Formula & Space group & Functional & Refractive index at long wavelengths \\
\hline
Cs2K3OsO6 & C2/m & ML-r2SCAN shifted to the HSE06 gap & 2.18 \\
Ca3As6Se8S4 & R3 & ML-r2SCAN+rVV10 shifted to the HSE06 gap & 2.83 \\
MgFeSeO4 & Pna2_1 & ML-r2SCAN+U shifted to the HSE06 gap & 1.87 \\
C22H40N6CuO2 & P-1 & ML-r2SCAN+rVV10 shifted to the HSE06 gap & 1.65 \\
(H3O)(HF)F & P2_1/c & ML-r2SCAN+rVV10 shifted to the HSE06 gap & 1.376 \\
C5H9KO2 & P-1 & ML-r2SCAN+rVV10 shifted to the HSE06 gap & 1.561 \\
FrSn(SO4)F & P-1 & ML-r2SCAN shifted to the HSE06 gap & 1.70 \\
HfNBr & R-3m & ML-r2SCAN+rVV10 shifted to the HSE06 gap & 2.33 \\
BaRaBeAs2 & Ibam & ML-r2SCAN+rVV10 shifted to the HSE06 gap & 3.01 \\
FrPaBr6 & R-3m & ML-r2SCAN+rVV10 shifted to the HSE06 gap & 1.88 \\
Sr4YScTaNbO12 & P2_1 & ML-r2SCAN+U shifted to the HSE06 gap & 1.99 \\
Ba2IBrF2 & C2/c & ML-r2SCAN shifted to the HSE06 gap+SOC & 1.81 \\
Ti2I5Br & Amm2 & ML-r2SCAN+U+rVV10 shifted to the HSE06 gap & 2.25 \\
C8H10ClB3O & P-1 & ML-r2SCAN+rVV10 shifted to the HSE06 gap & 1.77 \\
RbLuCu2Cl6 & R-3 & ML-r2SCAN shifted to the HSE06 gap+SOC & 1.76 \\
Ca6SnO8 & Fm-3m & ML-r2SCAN shifted to the HSE06 gap & 1.78 \\